Surrogate-model predictions

Task: estimate the surrogate r2SCAN+rVV10 result for the ScAl3 (110)/NbSe2 (0001) interface.
Answer: ideal work of separation (W_sep) 1.6 J/m2

Task: estimate the surrogate r2SCAN+rVV10 result for Fm-3m HoN(100) on R-3m NaLuS2(10-14).
Answer: ideal work of separation (W_sep) 0.8 J/m2

Task: estimate the surrogate r2SCAN+rVV10 result for the hexagonal Co (0001)/TaRuSb (110) interface (remark: this method failed a lab check: work of separation).
Answer: ideal work of separation (W_sep) 3.8 J/m2

Task: estimate the surrogate r2SCAN+rVV10 result for the Na2Se (111)/BiTaO4 (010) interface.
Answer: ideal work of separation (W_sep) 0.9 J/m2

Q: What does surrogate r2SCAN+rVV10 give for the CoGe (100)/Ti6O (0001) interface?
A: The ideal work of separation (W_sep) is 4.5 J/m2.

Q: What does surrogate r2SCAN+rVV10 give for the HfB2 (0001)/ScPt3 (111) interface?
A: The ideal work of separation (W_sep) is 5.1 J/m2.

Q: What does surrogate r2SCAN+rVV10 give for Pm-3m FeCo(110) on Pmn21 AgCu2PS4(010) (remark: this method failed a lab check: work of separation)?
A: The ideal work of separation (W_sep) is 2 J/m2.

Task: estimate the surrogate r2SCAN+rVV10 result for Cmcm NiB(110) on I4/mmm Sr4As2O(001) (remark: this method failed a lab check: work of separation).
Answer: ideal work of separation (W_sep) 1.4 J/m2

Task: estimate the surrogate r2SCAN+rVV10 result for the AlAs (110)/ZnAl2O4 (110) interface.
Answer: ideal work of separation (W_sep) 1.7 J/m2

Task: estimate the surrogate r2SCAN+rVV10 result for P-62m TaN(10-10) on Pm-3m LaPb3(110).
Answer: ideal work of separation (W_sep) 2.5 J/m2

Q: What does surrogate r2SCAN+rVV10 give for P63/mmc Mg(0001) on R-3m Bi2Se3(0001) (remark: this method failed a lab check: work of separation)?
A: The ideal work of separation (W_sep) is 0.6 J/m2.

Q: What does surrogate r2SCAN+rVV10 give for Pm-3m ZrRu(110) on Fd-3m ZrW2(110)?
A: The ideal work of separation (W_sep) is 4.7 J/m2.

Q: What does surrogate r2SCAN+rVV10 give for the Al (100)/Nb3Pt (100) interface?
A: The ideal work of separation (W_sep) is 4.1 J/m2.

Q: What does surrogate r2SCAN+rVV10 give for I4/mmm TiAl3(001) on Pnnm Pd2B(101)?
A: The ideal work of separation (W_sep) is 3.7 J/m2.

Q: What does surrogate r2SCAN+rVV10 give for the ThTe (110)/V3Sb (110) interface?
A: The ideal work of separation (W_sep) is 3.1 J/m2.

Task: estimate the surrogate r2SCAN+rVV10 result for the α-W (111)/MoSi2 (001) interface.
Answer: ideal work of separation (W_sep) 4.6 J/m2